Estimates for ideal, clean interfaces

We ran ML-predicted r2SCAN+rVV10 on MgO₂H₂(0001) (P-3m1) on PbO(100) (Pbcm) and found that its work per unit area to separate the interface into two free surfaces is 0.29 J/m2.

When YbPd(111) (Pm-3m) on C(111) (Fd-3m) is calculated with ML-predicted r2SCAN+rVV10 (remark: this method failed a lab check: work of separation), the work per unit area to separate the interface into two free surfaces is 3.44 J/m2.

When GdVO₄(100) (I4₁/amd) on NiBr₂(0001) (R-3m) is calculated with ML-predicted r2SCAN+rVV10, the work per unit area to separate the interface into two free surfaces is 0.35 J/m2.

We ran ML-predicted r2SCAN+rVV10 on Co(100) (Fm-3m) on Mg₂Ge(110) (Fm-3m) (remark: this method failed a lab check: work of separation) and found that its work per unit area to separate the interface into two free surfaces is 2.72 J/m2.

When Zr₃AlN(001) (Cmcm) on In(101) (I4/mmm) is calculated with ML-predicted r2SCAN+rVV10, the work per unit area to separate the interface into two free surfaces is 2.3 J/m2.

We ran ML-predicted r2SCAN+rVV10 on Co₂Si(001) (Pnma) on YbHg(100) (Pm-3m) and found that its work per unit area to separate the interface into two free surfaces is 3.19 J/m2.

We ran ML-predicted r2SCAN+rVV10 on Ima2 Sr2In2O5(100) on Fm-3m RbH(110) and found that its work per unit area to separate the interface into two free surfaces is 1.69 J/m2.

When Mo₃B₂(100) (P4/mbm) on RbHoSe₂(10-14) (R-3m) is calculated with ML-predicted r2SCAN+rVV10 (remark: this method failed a lab check: work of separation), the work per unit area to separate the interface into two free surfaces is 1.42 J/m2.

When P-62m TaN(11-20) on C2/m Ga2O3(100) is calculated with ML-predicted r2SCAN+rVV10 (remark: this method failed a lab check: work of separation), the work per unit area to separate the interface into two free surfaces is 1.42 J/m2.

When R-3m PdCoO2(0001) on Cmcm TaB(111) is calculated with ML-predicted r2SCAN+rVV10, the work per unit area to separate the interface into two free surfaces is 5.3 J/m2.

We ran ML-predicted r2SCAN+rVV10 on the Pt(001)/Mo₂N(100) interface (remark: this method has passed no lab check, and failed one on pairs that react) and found that its reversible work per unit area to separate the interface into two free surfaces is 4.28 J/m2.

When VTc(110) (Pm-3m) on ZnTe(111)B (F-43m) is calculated with ML-predicted r2SCAN+rVV10 (remark: this method failed a lab check: work of separation), the work per unit area to separate the interface into two free surfaces is 1.95 J/m2.

We ran ML-predicted r2SCAN+rVV10 on Hf(0001) (P6₃/mmc) on Ir₂P(110) (Fm-3m) and found that its work per unit area to separate the interface into two free surfaces is 5.46 J/m2.

We ran ML-predicted r2SCAN+rVV10 on Ag₂BaSnS₄(010) (I222) on TlBiS₂(0001) (R-3m) and found that its work per unit area to separate the interface into two free surfaces is 0.34 J/m2.

When Co₂Si(100) (Pnma) on ZrH₂(101) (I4/mmm) is calculated with ML-predicted r2SCAN+rVV10, the work per unit area to separate the interface into two free surfaces is 3.33 J/m2.

We ran ML-predicted r2SCAN+rVV10 on Pd₃S(110) (Cmcm) on Mn₂Au(103) (I4/mmm) and found that its work per unit area to separate the interface into two free surfaces is 2.83 J/m2.

When Nb₃Al₂C(100) (P4₁32) on SrGeO₃(10-1) (C2/c) is calculated with ML-predicted r2SCAN+rVV10 (remark: this method failed a lab check: work of separation), the work per unit area to separate the interface into two free surfaces is 1.78 J/m2.

We ran ML-predicted r2SCAN+rVV10 on Fm-3m ErSb(100) on I4/mcm Zr2Si(101) and found that its work per unit area to separate the interface into two free surfaces is 1.92 J/m2.

We ran ML-predicted r2SCAN+rVV10 on Pb(001) on TaB(101) (CrB structure) (remark: this method has passed no lab check, and failed one on pairs that react) and found that its reversible work per unit area to separate the interface into two free surfaces is 1.87 J/m2.

We ran ML-predicted r2SCAN+rVV10 on Ti₃InN(111) (Pm-3m) on Ta₂N(0001) (P-31m) and found that its work per unit area to separate the interface into two free surfaces is 5.07 J/m2.

When ZrN(100) (Fm-3m) on K₂S₃(010) (Cmc2₁) is calculated with ML-predicted r2SCAN+rVV10 (remark: this method failed a lab check: work of separation), the work per unit area to separate the interface into two free surfaces is 1.68 J/m2.

When P-31c Ti6O(0001) on Fm-3m Co(111) is calculated with ML-predicted r2SCAN+rVV10, the work per unit area to separate the interface into two free surfaces is 5.24 J/m2.

When Hf₅Si₃(10-10) (P6₃/mcm) on YIr₂(110) (Fd-3m) is calculated with ML-predicted r2SCAN+rVV10, the work per unit area to separate the interface into two free surfaces is 6.09 J/m2.

When Pm-3m MgAg(100) on P4/mmm TiAlN2(001) [rock salt (100)] is calculated with ML-predicted r2SCAN+rVV10, the work per unit area to separate the interface into two free surfaces is 1.5 J/m2.

When ErSb(100) (Fm-3m) on AgAlSe₂(101) (I-42d) is calculated with ML-predicted r2SCAN+rVV10 (remark: this method failed a lab check: work of separation), the work per unit area to separate the interface into two free surfaces is 0.83 J/m2.

We ran ML-predicted r2SCAN+rVV10 on the V(110)/bixbyite-type In₂O₃(110) interface (remark: this method failed a lab check: a work of adhesion's change between two substrates) and found that its reversible work per unit area to separate the interface into two free surfaces is 4.13 J/m2.

When Os(0001) (P6₃/mmc) on ScGe(010) (Cmcm) is calculated with ML-predicted r2SCAN+rVV10, the work per unit area to separate the interface into two free surfaces is 3.35 J/m2.

When NdTe(100) (Fm-3m) on MoSi₂(001) (I4/mmm) is calculated with ML-predicted r2SCAN+rVV10, the work per unit area to separate the interface into two free surfaces is 1.87 J/m2.

When Fd-3m LaRh2(111) on Fm-3m Na2S(111) is calculated with ML-predicted r2SCAN+rVV10 (remark: this method failed a lab check: work of separation), the work per unit area to separate the interface into two free surfaces is 0.89 J/m2.

When Pm-3n Nb3Au(111) on Im-3m K(111) is calculated with ML-predicted r2SCAN+rVV10, the work per unit area to separate the interface into two free surfaces is 1.12 J/m2.

We ran ML-predicted r2SCAN+rVV10 on HoMg(100) (Pm-3m) on CoCr₂O₄(100) (Fd-3m) (remark: this method failed a lab check: work of separation) and found that its work per unit area to separate the interface into two free surfaces is 4.5 J/m2.

We ran ML-predicted r2SCAN+rVV10 on the Ca(111)/Sc₂Si₂O₇(110) interface (remark: this method failed a lab check: a work of adhesion's change between two substrates) and found that its reversible work per unit area to separate the interface into two free surfaces is 1.13 J/m2.